1. SiSe3 (#14): ML-r²SCAN+U+rVV10 shear modulus G 8.8 GPa